Ca2PtFe3Sn4 (space group I4/mmm) by ML-r²SCAN → lowest principal unscreened plasma frequency 2.26 eV
Si2ZnAl3 (space group P3m1) by ML-r²SCAN → lowest principal unscreened plasma frequency 4.52 eV
Zr4CBi2N (space group P-3m1, No. 164) by ML-r²SCAN → lowest principal unscreened plasma frequency 3.31 eV
intermetallic TaRh3Ag2 (space group P4/mmm, No. 123) by ML-r²SCAN → lowest principal unscreened plasma frequency 3.49 eV
Zn2Y2Ge (space group C2/m) by ML-r²SCAN → lowest principal unscreened plasma frequency 2.33 eV
Ti2IrAuAl2 (space group P-6m2) by ML-r²SCAN → lowest principal unscreened plasma frequency 2.96 eV
Nb8ZnGa7Pd7Rh (space group Ima2) by ML-r²SCAN → lowest principal unscreened plasma frequency 1.42 eV
CaGaPtZn (space group R-3m) by ML-r²SCAN → lowest principal unscreened plasma frequency 2.85 eV
intermetallic V3MoRu2 (space group Cmmm, No. 65) by ML-r²SCAN → lowest principal unscreened plasma frequency 3.91 eV
NbGa2Ru (space group I4/mmm) by ML-r²SCAN → lowest principal unscreened plasma frequency 3.71 eV
intermetallic BaMg7Zn5 (space group Imm2, No. 44) by ML-r²SCAN → lowest principal unscreened plasma frequency 4.03 eV
calcium aluminum boride (CaAl2B6) (space group Immm, No. 71) by ML-r²SCAN → lowest principal unscreened plasma frequency 3.35 eV